Rough figures, taken from calculations and perturbed at random.

Going by approximate r2SCAN meta-GGA, the segregation energy from bulk Ge for C in place of Ge or Si at the interface of Ge on Si(001) (1.69×10¹⁴ per cm²) should be about -0.43 eV.
Checked the approximate HSE06 hybrid DFT segregation energy from bulk Si for the Na interstitial at the interface between Ge and the Si(110) substrate (1.59×10¹⁴ per cm²) and got -0.39 eV.
[approximate r2SCAN meta-GGA] The energy of segregation to the interface from within GaAs for interstitial H at the GaAs/Ge(001) interface (1.55×10¹⁴ per cm²) (remark: another sort of site lies lower) is about -0.49 eV.
The approximate r2SCAN meta-GGA prediction for the energy of segregation to the interface from within GaAs of Bi in place of As at the interface of In0.25Ga0.75As on GaAs(001) (0.78×10¹⁴ per cm²) is about 0.01 eV.
The energy of segregation to the interface from within In$_{0.25}$Ga$_{0.75}$As for C in place of As at the interface of In0.25Ga0.75As on GaAs(001) (1.56×10¹⁴ per cm²), according to approximate HSE06 hybrid DFT, is about 0.05 eV.
The approximate r2SCAN meta-GGA result for the segregation energy from bulk Si of the Cl interstitial at the interface between Ge and the Si(111) substrate (1.95×10¹⁴ per cm²) (remark: another sort of site lies lower) is about -0.3 eV.
For Pb in place of Ge at the interface of GaAs on Ge(110) (1.46×10¹⁴ per cm²), approximate r2SCAN meta-GGA gives the segregation energy from bulk Ge as 0.0 eV.
Approximate r2SCAN meta-GGA | antimony substituted for arsenic at the interface of In$_{0.5}$Al$_{0.5}$As grown on In$_{0.5}$Ga$_{0.5}$As(001) (1.44×10¹⁴ per cm²) | energy of segregation to the interface from within In$_{0.5}$Al$_{0.5}$As | -0.06 eV
Modelling the Ge/Si$_{0.25}$Ge$_{0.75}$(001) heterojunction with an interfacial Ge or Si atom replaced by Bi (0.79×10¹⁴ per cm²) (remark: the alloy is an ordered stand-in) with approximate r2SCAN meta-GGA, one finds that the energy of segregation to the interface from within Si$_{0.25}$Ge$_{0.75}$ is -0.1 eV.
In the case of substitutional C on the Si site at the GaP/Si(001) interface (1.69×10¹⁴ per cm²), the segregation energy from bulk Si from approximate r2SCAN meta-GGA is -0.3 eV.
When Sn in place of Al or Ga at the interface of AlAs on GaAs(001) (1.56×10¹⁴ per cm²) is treated with approximate r2SCAN meta-GGA, the energy of segregation to the interface from within GaAs is about -0.10 eV.
In this work, the energy of segregation to the interface from within In$_{0.5}$Ga$_{0.5}$P for the Cd-for-Ga or Cd-for-In substitution at the heterointerface of In$_{0.5}$Ga$_{0.5}$P on (001)-oriented GaAs (0.78×10¹⁴ per cm²) at the approximate r2SCAN meta-GGA level is about -0.18 eV.
If you need the energy of segregation to the interface from within Si$_{0.5}$Ge$_{0.5}$ for Li as an interstitial at the interface of Si0.5Ge0.5 on Ge(001) (1.55×10¹⁴ per cm²) (remark: the alloy is an ordered stand-in), approximate r2SCAN meta-GGA gives about 0.1 eV.
Here the energy of segregation to the interface from within Al$_{0.5}$Ga$_{0.5}$As for the Zn-for-Al or Zn-for-Ga substitution at the heterointerface of Al$_{0.5}$Ga$_{0.5}$As on (001)-oriented GaAs (1.56×10¹⁴ per cm²) is given by approximate HSE06 hybrid DFT as about -0.10 eV.
